Estimates for ideal, clean interfaces

P63/mmc Hf(10-11) on F-43m GaN(110) was studied in surrogate r²SCAN+rVV10 (remark: this method failed a lab check: work of separation), where its work per unit area to separate the interface into two free surfaces equals 3.67 J/m^2.
Hf(0001) on a MoN(101̄0) substrate was studied in surrogate r²SCAN+rVV10 (remark: this method has passed no lab check, and failed one on pairs that react), where its reversible work per unit area to separate the interface into two free surfaces equals 4.33 J/m^2.
Fm3̄m Rh(100) on P6̄2m Pt₂Ge(101̄0) was studied in surrogate r²SCAN+rVV10, where its work per unit area to separate the interface into two free surfaces equals 3.97 J/m^2.
P6₃/mcm Zr₅Al₃C(0001) on P6/mmm YGa₂(0001) was studied in surrogate r²SCAN+rVV10, where its work per unit area to separate the interface into two free surfaces equals 2.73 J/m^2.
Within surrogate r²SCAN+rVV10, Amm2 BaTiO₃(010) on Fm3̄m SrCl₂(110) is found to have a work per unit area to separate the interface into two free surfaces of 0.86 J/m^2.
Fd3̄m LuRh₂(110) on R3̄ Mo₃Te₄(101̄1) was studied in surrogate r²SCAN+rVV10, where its work per unit area to separate the interface into two free surfaces equals 2.1 J/m^2.
Within surrogate r²SCAN+rVV10, F-43m LiAlSi(100) on Pbcm CaNb2O4(100) is found to have a work per unit area to separate the interface into two free surfaces of 1.53 J/m^2.
Within surrogate r²SCAN+rVV10, C2/m Al₂O₃(100) on Fm3̄m LiCl(100) is found to have a work per unit area to separate the interface into two free surfaces of 0.28 J/m^2.
Pmn2₁ Ag₃PS₄(010) on R3̄m YOF(0001) was studied in surrogate r²SCAN+rVV10, where its work per unit area to separate the interface into two free surfaces equals 0.38 J/m^2.
Within surrogate r²SCAN+rVV10, Fd3̄m Y₂Ti₂O₇(100) on P3₂21 SiO₂(011̄1) is found to have a work per unit area to separate the interface into two free surfaces of 2.08 J/m^2.
Fm3̄m Pd(111) on Pm3̄m MgAu(111) was studied in surrogate r²SCAN+rVV10, where its work per unit area to separate the interface into two free surfaces equals 2.96 J/m^2.
Within surrogate r²SCAN+rVV10, I4₁/amd Mo₂N(001) on Fm3̄m Rh(110) is found to have a work per unit area to separate the interface into two free surfaces of 4.02 J/m^2.
Within surrogate r²SCAN+rVV10, P4₂/mnm GeO₂(100) on Fm3̄m NaI(100) is found to have a work per unit area to separate the interface into two free surfaces of 0.36 J/m^2.
Within surrogate r²SCAN+rVV10, P63/mmc Tm(0001) on P63/mmc Nb2AlC(10-10) is found to have a work per unit area to separate the interface into two free surfaces of 2.83 J/m^2.
Im-3m V(111) on Fm-3m NbN(100) was studied in surrogate r²SCAN+rVV10, where its work per unit area to separate the interface into two free surfaces equals 4.26 J/m^2.
Within surrogate r²SCAN+rVV10, Pnma TiSi(210) on R3̄c Fe₂O₃(101̄1) (remark: this method failed a lab check: work of separation) is found to have a work per unit area to separate the interface into two free surfaces of 2.28 J/m^2.